Learned estimates of DFT results for possibly hypothetical materials (not first-principles results)

C18H20N2O4S2 (P-1) by ML-DFT-r2SCAN => electronic dielectric permittivity ε_el (r2SCAN meta-GGA) 2.94
MgNiH4 (I4/mcm) by ML-DFT-r2SCAN => room-temperature resistivity 10.2 μΩ cm